rhombohedral NaScO2(0001)/cubic ZnSe(110) heterostructure; ML-r2SCAN+rVV10 with HSE06 band edges; valence offset (film less substrate) 1.7 eV
cubic MnS(100)/rhombohedral PrAlO3(0001) heterostructure; ML-r2SCAN+rVV10 with HSE06 band edges (remark: 4f levels left out); valence offset (film less substrate) 3.2 eV
cubic Ca3PN(100)/TiO2(100) [P42/mnm] heterostructure; ML-r2SCAN+rVV10 with HSE06 band edges; valence offset (film less substrate) 2.9 eV
P63/m LaBr3(10-11) on Fm-3m Na2Te(111); ML-r2SCAN+rVV10 with HSE06 band edges; valence offset (film less substrate) -2.7 eV
cubic BeS(111)B/orthorhombic Ba2PdF6(100) heterostructure; ML-r2SCAN+rVV10 with HSE06 band edges; valence offset (film less substrate) 1.7 eV
cubic RuS2(100)/tetragonal InPS4(100) heterostructure; ML-r2SCAN+rVV10 with HSE06 band edges; valence offset (film less substrate) 0.6 eV
tetragonal BiOI(001)/hexagonal ZnO(10-10) heterostructure; ML-r2SCAN+rVV10 with HSE06 band edges; valence offset (film less substrate) -0.5 eV
cubic BN(111)B/SrI2(0001) [P63mc] [4H polytype] heterostructure; ML-r2SCAN+rVV10 with HSE06 band edges; valence offset (film less substrate) 0.5 eV
orthorhombic InBr(010)/cubic GeTe(100) heterostructure; ML-r2SCAN+rVV10 with HSE06 band edges; valence offset (film less substrate) -0.4 eV
cubic KTaO3(110)/cubic Ge(110) heterostructure; ML-r2SCAN+rVV10 with HSE06 band edges; valence offset (film less substrate) -3.9 eV
orthorhombic Ge2ON2(110)/cubic GaP(100) heterostructure; ML-r2SCAN+rVV10 with HSE06 band edges; valence offset (film less substrate) -1.9 eV
tetragonal WO3(001)/cubic GaAs(110) heterostructure; ML-r2SCAN+rVV10 with HSE06 band edges; valence offset (film less substrate) -2.4 eV